Approximate values from a learned model for materials that may not exist (not calculations)

ML-r²SCAN+rVV10 run on Pd (space group R-3m), isolated Zn solute atom finished: solution energy relative to the elemental solute = -1.41 eV
ML-r²SCAN with HSE06 band edges run on RbLiMoO4 (space group Cc), Co on Li's site (remark: further charges may be stable) finished: charge-state transition level (+/0) referenced to the VBM = 4.06 eV
ML-r2SCAN run on Al₂O₃–crystalline Ta₃HfN₄ interface (remark: a learned potential made the glass; this method failed a lab check) finished: Φm,eff = 4.72 eV
ML-r²SCAN+rVV10 run on CdLi₂S₄Sn (space group P2₁) finished: E_f = -0.99 eV per atom
ML-r²SCAN+rVV10 run on AgBiSe (space group Pnma), (100) surface plane finished: surface formation energy = 0.37 J m⁻²
ML-r²SCAN with HSE06 band edges run on BaO₄Y₂ (space group Fd-3m), substitutional scandium on the yttrium site (remark: further charges may be stable) finished: charge-state transition level (+/0) referenced to the VBM = 0.66 eV
ML-r2SCAN run on ZrO₂–crystalline ScTaN₂ interface, interfacial oxygen 7 nm⁻² (remark: a learned potential made the glass) finished: work of separation with slabs frozen at the interface geometry = 4.73 J m⁻²
ML-r2SCAN run on Al₂O₃–Tc₃W interface (remark: a learned potential made the glass) finished: work of separation with slabs frozen at the interface geometry = 2.22 J m⁻²
ML-r²SCAN+rVV10 with HSE06 band edges run on Au₃NbTe₄ (space group P-43m), substitutional tungsten on the niobium site (remark: further charges may be stable) finished: charge-state transition level (0/−) referenced to the VBM = 1.35 eV
an ML model of a learned potential run on a-Te-As-Ge-Si (16 at.% As, 7 at.% Ge and 7 at.% Si, balance Te) finished: density (d) = 5.20 g/cm^3
ML-r2SCAN run on Mo₃NPdPt (space group P2₁3), neutral nitrogen vacancy defect, in the nitrogen-rich limit finished: ΔEf = 2.65 eV
ML-HSE06 run on CdGaSbSe (space group R3m), substitutional thorium on the cadmium site (remark: further charges may be stable) finished: charge-state transition level (+/0) referenced to the VBM = 0.92 eV